Estimated by a model fitted to DFT

β-Ga<sub>2</sub>O<sub>3</sub>, H<sub>i</sub> migration, -1 charge state
functional: estimated HSE06
migration barrier: 1 eV

garnet Y<sub>3</sub>Al<sub>5</sub>O<sub>12</sub>, Be<sub>i</sub> migration, +2 charge state
functional: estimated r²SCAN
migration barrier: 0.86 eV

zinc-blende ZnTe, vacancy-mediated Ge diffusion on the Zn sublattice, neutral
functional: ML-estimated r²SCAN
migration barrier: 1.66 eV

4H-SiC, vacancy-mediated Fe diffusion on the Si sublattice, neutral
functional: surrogate r²SCAN
migration barrier: 4.53 eV

zinc-blende ZnSe, La<sub>i</sub> migration, +3 charge state
functional: ML-estimated HSE06
migration barrier: 1.31 eV

fluorite-type CaF<sub>2</sub>, Co<sub>i</sub> migration, neutral
functional: ML-estimated HSE06
migration barrier: 1.09 eV

bixbyite Sc<sub>2</sub>O<sub>3</sub>, vacancy-mediated Cl diffusion on the O sublattice, +1 charge state
functional: estimated HSE06
migration barrier: 3.08 eV

ZrO2 (P42/nmc), S migration by the vacancy mechanism, tetragonal, on O's site, paired with a vacancy of O, charge +2
functional: ML-estimated r²SCAN
migration barrier: 1.6 eV

zircon-type ZrSiO<sub>4</sub>, Re<sub>i</sub> migration, +1 charge state
functional: ML-predicted r²SCAN
migration barrier: 1.26 eV

Ge (Fd-3m), P migration by the vacancy mechanism, diamond-cubic, on Ge's site, paired with a vacancy of Ge, charge +1
functional: ML-estimated HSE06
migration barrier: 1.68 eV

β-Si<sub>3</sub>N<sub>4</sub>, S<sub>i</sub> migration, +2 charge state
functional: estimated r²SCAN
migration barrier: 0.58 eV

C54 TiSi<sub>2</sub>, vacancy-mediated Ag diffusion on the Si sublattice
functional: estimated r²SCAN
migration barrier: 1.32 eV

GaSb (F-43m), Ti migration by the interstitial mechanism, zinc-blende, charge 0
functional: ML-predicted r²SCAN
migration barrier: 1.14 eV

wurtzite BeO, vacancy-mediated Re diffusion on the Be sublattice, -3 charge state
functional: ML-estimated HSE06
migration barrier: 2.42 eV

wurtzite ZnO, As<sub>i</sub> migration, +1 charge state
functional: ML-r²SCAN
migration barrier: 0.86 eV

rhombohedral LaAlO<sub>3</sub>, N<sub>i</sub> migration, +3 charge state
functional: ML-estimated r²SCAN
migration barrier: 0.95 eV